# A fitted model's guesses for materials that may not exist (not calculations)

[ML-DFT-r2SCAN] Ca5B6 (space group Cmmm): shear elastic modulus = 29.4 GPa
[ML-DFT-r2SCAN] Ta2ZrSe6 (space group P-31m): shear elastic modulus = 22.2 GPa
[ML-DFT-r2SCAN] VZr3GaS8 (space group R3m): shear elastic modulus = 32.4 GPa
[ML-DFT-r2SCAN] Al4Ca3Si6 (space group P-3m1): shear elastic modulus = 42.4 GPa
[ML-DFT-r2SCAN] HfPtAg2 (space group Cmcm): shear elastic modulus = 47.0 GPa
[ML-DFT-r2SCAN] Be4Ta7Th6Hf7 (space group Cmmm): shear elastic modulus = 43.5 GPa
[ML-DFT-r2SCAN] BaCoRhGe2 (space group I-4m2): shear elastic modulus = 43.1 GPa
[ML-r2SCAN+rVV10] Hg2P2Se6 (space group P31c): shear elastic modulus = 12.3 GPa
[ML-DFT-r2SCAN] ordered MgTaAs0.125P0.875Au (space group P-3m1): shear elastic modulus = 47.9 GPa
[ML-DFT-r2SCAN] Sc5Mg2Hf (space group I4/mmm): shear elastic modulus = 32.5 GPa
[ML-DFT-r2SCAN] Ni5Se8 (space group F-43m): shear elastic modulus = 27.7 GPa
[ML-DFT-r2SCAN] Ba2CN2Cl2 (space group P1): shear elastic modulus = 13.0 GPa
[ML-r2SCAN+rVV10] NaAsTeO6 (space group P312): shear elastic modulus = 41.9 GPa
[ML-DFT-PBEsol] MnSrLaSi (space group R3m): shear elastic modulus = 14.8 GPa
[ML-DFT-r2SCAN] Hf3Pd2Cu (space group P4/mmm): shear elastic modulus = 38.9 GPa
[ML-DFT-r2SCAN] Rh12Ir9Nb14Mn3Ti12 (space group I4/mmm): shear elastic modulus = 82 GPa